# Predictions of a model fitted to DFT (not simulated directly)

ML-r²SCAN+rVV10 with HSE06 band edges run on R-3m PtCoO2(0001) on Fm-3m LaN(100) (remark: this method failed a lab check) finished: E_c − E_F at the interface = -0.22 eV
ML-r²SCAN+rVV10 with HSE06 band edges run on cubic ScAs(100) on a hexagonal MoSe2(0001) substrate (remark: this method failed a lab check) finished: E_c − E_F at the interface = 0.43 eV
ML-r²SCAN+rVV10 with HSE06 band edges run on trigonal Co2AlSi2(01-11) on a cubic GeTe(100) substrate (remark: this method failed a lab check) finished: E_c − E_F at the interface = 0.38 eV
ML-r²SCAN+rVV10 with HSE06 band edges run on P63/mmc Hf2S(10-10) on Pmc21 AlGaN2(100) [wurtzite (11-20)], fit 3 (remark: this method failed a lab check) finished: E_c − E_F at the interface = 1.62 eV
ML-r²SCAN+rVV10 with HSE06 band edges run on A15 W(111) on a hexagonal InN(10-10) substrate (remark: this method failed a lab check) finished: E_c − E_F at the interface = -0.83 eV
ML-r²SCAN+rVV10 with HSE06 band edges run on P42/mnm MoO2(100) on Cmc21 Al4CO4(010) (remark: this method failed a lab check) finished: E_c − E_F at the interface = 2.64 eV
ML-r²SCAN+rVV10 with HSE06 band edges run on L12 Ni3Si(100) on a monoclinic TaON(11-1) substrate (remark: this method failed a lab check) finished: E_c − E_F at the interface = 0.60 eV
ML-r²SCAN+rVV10 with HSE06 band edges run on Pm-3m Ti3AlN(100) on P21/m ZrSe3(001) (remark: this method failed a lab check) finished: E_c − E_F at the interface = 0.06 eV
ML-r²SCAN+rVV10 with HSE06 band edges run on tetragonal NbAs(001) on a cubic Rb2O(100) substrate, lattice match 2 (remark: this method failed a lab check) finished: E_c − E_F at the interface = 2.17 eV
ML-r²SCAN+rVV10 with HSE06 band edges run on TiSi2(111) [Fddd] on a cubic AgSbF6(110) substrate (remark: this method failed a lab check) finished: E_c − E_F at the interface = 0.77 eV
ML-r²SCAN+rVV10 with HSE06 band edges run on orthorhombic Zr3AlN(001) on a cubic GeTe(111) substrate (remark: this method failed a lab check) finished: E_c − E_F at the interface = 0.14 eV
ML-r²SCAN+rVV10 with HSE06 band edges run on tetragonal CoPt(101) on an orthorhombic SrCaSn(100) substrate (remark: this method failed a lab check) finished: E_c − E_F at the interface = 0.27 eV
ML-r²SCAN+rVV10 with HSE06 band edges run on orthorhombic Pd3Te2(010) on an orthorhombic CaTiO3(010) substrate (remark: this method failed a lab check) finished: E_c − E_F at the interface = 0.93 eV
ML-r²SCAN+rVV10 with HSE06 band edges run on body-centered cubic V(110) on a tetragonal HgCdTe2(001) [zincblende (100)] substrate (remark: this method failed a lab check) finished: E_c − E_F at the interface = -0.39 eV
ML-r²SCAN+rVV10 with HSE06 band edges run on CuAu-type NbIr(101) on an orthorhombic RbO(011) substrate (remark: this method failed a lab check) finished: E_c − E_F at the interface = 2.66 eV
ML-r²SCAN+rVV10 with HSE06 band edges run on tetragonal Mo3B2(201) on a cubic RbH(100) substrate (remark: this method failed a lab check) finished: E_c − E_F at the interface = 0.72 eV
ML-r²SCAN+rVV10 with HSE06 band edges run on orthorhombic Hf3AlN(001) on a columbite-type MgNb2O6(100) substrate (remark: this method failed a lab check) finished: E_c − E_F at the interface = 0.59 eV
ML-r²SCAN+rVV10 with HSE06 band edges run on body-centered cubic Na(110) on a rhombohedral Bi2Te3(0001) substrate (remark: this method failed a lab check) finished: E_c − E_F at the interface = -0.98 eV
ML-r²SCAN+rVV10 with HSE06 band edges run on P-3m1 Sc2C(0001) on I41/amd HfSiO4(100) (remark: this method failed a lab check) finished: E_c − E_F at the interface = 1.80 eV
ML-r²SCAN+rVV10 with HSE06 band edges run on hexagonal La(0001) on a tetragonal Si3Ge(110) [diamond structure (100)] substrate (remark: this method failed a lab check) finished: E_c − E_F at the interface = 0.35 eV
ML-r²SCAN+rVV10 with HSE06 band edges run on P63mc Ru7B3(0001) on Cm B4C(010) (remark: this method failed a lab check) finished: E_c − E_F at the interface = 2.47 eV
ML-r²SCAN+rVV10 with HSE06 band edges run on P63/mmc Ti(10-11) on Ima2 Ca2Al2O5(010) (remark: this method failed a lab check) finished: E_c − E_F at the interface = 1.00 eV
ML-r²SCAN+rVV10 with HSE06 band edges run on tetragonal ZrSiS(001) on a rhombohedral NaLuS2(10-14) substrate (remark: this method failed a lab check) finished: E_c − E_F at the interface = 2.26 eV
ML-r²SCAN+rVV10 with HSE06 band edges run on GdFeO3-type SrRuO3(010) on a cuprite Cu2O(111) substrate (remark: this method failed a lab check) finished: E_c − E_F at the interface = 0.88 eV
ML-r²SCAN+rVV10 with HSE06 band edges run on tetragonal MoSi2(110) on an InSe(0001) [P63/mmc] substrate (remark: this method failed a lab check) finished: E_c − E_F at the interface = -0.22 eV
ML-r²SCAN+rVV10 with HSE06 band edges run on tetragonal YSi2(001) on a chalcopyrite AgAlTe2(110) substrate (remark: this method failed a lab check) finished: E_c − E_F at the interface = 1.12 eV
ML-r²SCAN+rVV10 with HSE06 band edges run on tetragonal Y2BiO2(001) on an α-Zn2SiO4(21-31) substrate (remark: this method failed a lab check) finished: E_c − E_F at the interface = 0.44 eV
ML-r²SCAN+rVV10 with HSE06 band edges run on orthorhombic TiGe2(111) on a cubic Cu3VS4(100) substrate (remark: this method failed a lab check) finished: E_c − E_F at the interface = 0.92 eV
ML-r²SCAN+rVV10 with HSE06 band edges run on fcc Cu(100) on a bixbyite Ho2O3(110) substrate (remark: this method failed a lab check; 4f levels left out) finished: E_c − E_F at the interface = 2.10 eV
ML-r²SCAN+rVV10 with HSE06 band edges run on orthorhombic CoGe2(110) on a β-ZrMo2O8(001) substrate (remark: this method failed a lab check) finished: E_c − E_F at the interface = 0.44 eV
ML-r²SCAN+rVV10 with HSE06 band edges run on tetragonal TiAl3(112) on an orthorhombic AgCu2PS4(010) substrate (remark: this method failed a lab check) finished: E_c − E_F at the interface = 1.57 eV
ML-r²SCAN+rVV10 with HSE06 band edges run on cubic MgPd(100) on a B1 MgO(100) substrate, lattice match 2 (remark: this method failed a lab check) finished: E_c − E_F at the interface = 3.45 eV